Machine-learning estimates, not calculations

At the ML-HSE level, the Hf_Mo–Si_S complex in molybdenite (MoS₂) in P6₃/mmc, No. 194 (remark: shallow levels aren't counted) shows a (+1/0) defect level above the top of the valence band of 0.12 eV.
At the ML-estimated HSE level, F on O's site next to interstitial N in monoclinic ZrO2 in P21/c (remark: shallow levels aren't counted) shows a (+4/+3) defect level above the top of the valence band of 0.89 eV.